Q: What does ML-HSE06 hybrid DFT give for a Zr vacancy in Ti₃Zr₇O₂₀ (space group Cmmm) (remark: further charges may be stable)?
A: The ε(-1/0) − Ev is 1.2 eV.

Task: estimate the ML-r2SCAN meta-GGA result for BiYO3 (space group P-3c1).
Answer: ε_inf 4.7

Task: estimate the ML-r2SCAN+rVV10 result for a-GaLaOxNy (Ga:La = 75:25, O:N = 56:44) (remark: a learned potential made the glass).
Answer: gravimetric density 5.7 g cm⁻³

Task: estimate the ML-PBE0 result for AcHfNbO6 (space group P-31c).
Answer: static relative permittivity 24

Q: What does ML-HSE06 hybrid DFT give for a (110)-oriented surface of CaZnSbF (space group P4/nmm) (from the bulk band edges)?
A: The valence band maximum below the vacuum level is 3.8 eV.

Q: What does ML-HSEsol give for Rb₂LiAs (space group P1̄)?
A: The static relative permittivity is 11.

Q: What does ML-r2SCAN meta-GGA give for one silicon and one yttrium atom with their lattice sites swapped in YPdSi (space group Pmmn) (charge: 0)?
A: The ΔE for site exchange of a nearby atom pair is 4.2 eV.

Q: What does ML-r2SCAN meta-GGA give for NbSn2 on BAs(001)?
A: The interfacial energy γ is 1.0 J/m^2.

Task: estimate the ML-r2SCAN with hybrid band edges result for the Hf₂Nb₂O₉/4H-SiC insulator-semiconductor interface (remark: a learned potential made the glass; this method failed a lab check).
Answer: conduction-band edge of Hf₂Nb₂O₉ above that of 4H-SiC 0.0 eV

Task: estimate the ML-HSE06 hybrid DFT result for amorphous Ac63Si37 oxide (remark: a learned potential made the glass).
Answer: predicted band gap including tail states 5.3 eV

Task: estimate the ML-HSE06 hybrid DFT result for Ag₂InAlTe₄ (space group I4̄).
Answer: predicted Eg 1.5 eV

Q: What does ML-r2SCAN+rVV10 with HSE06 band edges give for the monoclinic YTaO₄(001)/orthorhombic GeSe(100) heterojunction?
A: The valence-band edge of YTaO₄ above that of GeSe is -3.6 eV.

Task: estimate the ML-r2SCAN meta-GGA result for the LaSi₂/O-terminated diamond(111) interface.
Answer: interfacial energy γ -6.3 J/m^2

Q: What does ML-r2SCAN meta-GGA give for Ga₈Ge₃S₁₇ (space group R3̄m)?
A: The ε_elec from r2SCAN is 6.5.

Task: estimate the ML-r2SCAN meta-GGA result for amorphous Sb53Sr47 oxynitride with 25% N (remark: a learned potential made the glass).
Answer: energy of formation (E_form) -1.9 eV per atom

Task: estimate the ML model of a learned potential result for amorphous Se₀.₆As₀.₂₁Sb₀.₁₉.
Answer: specific mass 4.7 g cm⁻³

Task: estimate the ML-r2SCAN+rVV10 result for Cd₈Bi₅As (space group Cc).
Answer: predicted Eg 0.0 eV

Q: What does ML-r2SCAN+rVV10 give for Sr₄MgSe₅ (space group R3̄m)?
A: The effective mass of a hole (m*h) is 0.9 m_0.

Q: What does ML-r2SCAN meta-GGA give for the LaOs₂/AlN(0001) interface?
A: The interfacial energy γ is 1.5 J/m^2.

Q: What does ML-r2SCAN meta-GGA give for a (110)-oriented surface of copper(II) sulphide (space group F4̄3m)?
A: The vacuum work function is 5.9 eV.

Q: What does ML-r2SCAN+D3 give for amorphous Se₀.₄₁Sb₀.₂₉S₀.₂₂Ge₀.₀₈ (remark: a learned potential made the glass)?
A: The predicted Eg excluding tail states is 1.7 eV.

Task: estimate the ML-r2SCAN meta-GGA result for La₆BiPd₃Rh₂Pb (space group C2).
Answer: predicted Eg 0.0 eV

Task: estimate the ML-r2SCAN with HSE06 band edges result for PtSn on InAs(110) (remark: this method failed a lab check).
Answer: φBn -0.3 eV

Q: What does ML-HSE06 hybrid DFT give for K₂CrO₃ (space group Cmc2₁)?
A: The ε_inf is 2.9.

Task: estimate the ML-r2SCAN meta-GGA result for the (110) surface of Zr3WN6 (space group Cmc21).
Answer: valence band maximum below the vacuum level 5.5 eV

Task: estimate the ML-r2SCAN with HSE06 band edges result for the Ti₂Pd₃/Ga₂AsSb(110) interface (remark: this method failed a lab check).
Answer: φBn 0.1 eV

Q: What does ML-r2SCAN meta-GGA give for Mg and Se on each other's sites in MgSe (space group I-43d) (charge: 0)?
A: The ΔE for site exchange of a nearby atom pair is 8.0 eV.

Q: What does ML-r2SCAN meta-GGA give for Cd₂H₂BrClO₂ (space group P2/c)?
A: The effective mass of electrons is 0.3 m_0.

Task: estimate the ML-r2SCAN meta-GGA result for Pr₉Fe₁₃Si₆C₃ (space group P3m1).
Answer: heat of formation -0.3 eV per atom

Q: What does ML-r2SCAN meta-GGA give for CaGdAgF₆ (space group P6̄)?
A: The predicted Eg is 3.8 eV.

Q: What does ML-r2SCAN+rVV10 with HSE06 band edges give for a Sn(100)/MgCO₃(101̄4) (calcite structure) stack?
A: The φBn is 2.7 eV.

Q: What does ML-r2SCAN+rVV10 give for amorphous silicon aluminum oxynitride (Si₀.₆₃Al₀.₃₇O₀.₇₇₉N₀.₆₉₁) (remark: a learned potential made the glass)?
A: The Young's modulus of elasticity is 172 GPa.